Estimated by a model fitted to DFT

Crystal; Space group; System; Method; Remark; Result
tetragonal SrTiO3; I4/mcm; Mg on Ti's site next to Ta on Sr's site; ML-hybrid DFT (HSE06); shallow levels aren't counted; acceptor ionization energy (0/-1) 3.21 eV
diamond cubic Si; No. 227; palladium-vacancy complex (PdSi–VSi); estimated hybrid DFT (HSE06); shallow levels aren't counted; transition level ε(-1/-2) measured from the VBM 0.82 eV
ordered Hf0.5Zr0.5O2; No. 7; barium-for-hafnium substitution next to a zinc-for-zirconium substitution (BaHf–ZnZr), ordered mixed crystal; ML-estimated hybrid DFT (HSE06); shallow levels aren't counted; acceptor ionization energy (0/-1) 1.28 eV
sinoite (Si2N2O); -; selenium-for-oxygen substitution next to a titanium-for-silicon substitution (SeO–TiSi); ML-estimated hybrid DFT (HSE06); shallow levels aren't counted; transition level ε(+1/0) measured from the VBM 1.15 eV
monoclinic HfO2; No. 14; silicon-for-oxygen substitution next to an interstitial hydrogen atom (Si_O–H_i); surrogate hybrid DFT (HSE06); shallow levels aren't counted; transition level ε(+5/+3) measured from the VBM 2.2 eV
β-Ga2O3; C2/m; Ca on Ga's site next to interstitial Cu; ML-estimated hybrid DFT (HSE06); shallow levels aren't counted; transition level ε(+2/+1) measured from the VBM 0.3 eV
4H-SiC; P63mc; Sc on Si's site next to interstitial O; surrogate hybrid DFT (HSE06); shallow levels aren't counted; transition level ε(-1/-3) measured from the VBM 2.93 eV
ZnGaInO4; No. 10; tantalum-for-indium substitution next to a gallium self-interstitial (Ta_In–Ga_i), ordered mixed crystal; ML-estimated hybrid DFT (HSE06); shallow levels aren't counted; transition level ε(+5/+3) measured from the VBM 2 eV